crystal; space group; system; functional; remark; result
Sr4La4MnAlIr6O24; R-3m; -; ML-HSE06; -; estimated band gap with spin-orbit coupling 0.64 eV
YMgO4; C2/c; -; ML-HSE06; -; reflectance below the gap 0.088
HfZr2As2; P4/mbm; -; ML-r²SCAN; -; rms Fermi velocity 3.82 ×10⁵ m/s
GaAl3Te4; P63mc; at 300 K; ML-r2SCAN+rVV10; -; median speed (heat carriers) 1.86 km/s
Mg2In2S5; P-3m1; -; ML-r2SCAN+rVV10 and r2SCAN; -; highest polar longitudinal frequency 421 cm-1
Zr12Mn28Cr7Mo; R-3m; -; ML-r²SCAN; -; resistivity times mean free path 32.3 ×10⁻¹⁶ Ω m²
Sc2AlCdGe2Te7; I4mm; -; ML-r2SCAN+rVV10; -; least unscreened plasma energy over polarisations 0.74 eV
Ag2CdGeSe2S2; C2; -; ML-r²SCAN; -; Young's modulus 39.8 GPa
BeCdSn2As4; I-4; point defect O_As, in the growth that favours it most; ML-r2SCAN+rVV10 with HSE06 band edges; further charges may be stable; formation energy with Fermi level at valence band top (charge +1) 3.54 eV
K3Rb2Re2H10Os3Br40; P-1; -; ML-r2SCAN+rVV10; -; estimated least direct gap 0.53 eV
CeSn; Fm-3m; -; ML-r²SCAN; -; zero point energy 18.1 meV/atom
Na3Mg2Ga14Au2; P4mm; -; ML-r²SCAN; -; net magnetic moment 0.000 μB per atom
LaNi5As4F; P4/mmm; -; ML-r²SCAN; -; magnetisation 0.038 T
Ni3GeN; C2/c; -; ML-r²SCAN; -; largest spin moment within a sphere 0.33 μB
Ti4CuC2; Cmcm; -; ML-r²SCAN; -; states at the Fermi level 0.505 per eV per atom
SrAlCuZr; R3m; -; ML-r²SCAN; -; plasmonic quality −ε1/ε2 at 633 nm 0.15